Machine-learning estimates for real and hypothetical materials (not calculations):

Compound, Symmetry, Theory, Remark, Result
Mg2 O1 Te1, "P4/nmm, no. 129", ML-r2SCAN+rVV10, -, B0 66 GPa
amorphous Si60Al34Cr6 oxide, -, ML-r2SCAN, a learned potential made the glass, static dielectric constant 5.09